1. monoclinic AmNdI4Br2 [P2_1, #4]: ML-r2SCAN+rVV10 effective hole mass 4 m0
2. monoclinic AgCaSiO4H [P2_1, #4]: ML-DFT-r2SCAN effective hole mass 3.2 m0
3. MgSi2B2O8 [P-1]: ML-r2SCAN+rVV10 effective hole mass 4 m0
4. rhombohedral KFr2Sb [R-3c, #167]: ML-r2SCAN+rVV10 effective hole mass 1.8 m0
5. monoclinic Ta2Ag3Tl3S8 [C2, #5]: ML-r2SCAN+rVV10 effective hole mass 1.4 m0
6. tetragonal V5CuK4O15Br [P4, #75]: ML-DFT-r2SCAN effective hole mass 10 m0
7. hexagonal Rb2W3O12Te [P6_3, #173]: ML-DFT-r2SCAN effective hole mass 8 m0
8. tetragonal Be8ZrHfN8 [I4cm, #108]: ML-r2SCAN, averaged at 300 K, over all directions mean hole effective mass mh* 1.1 m0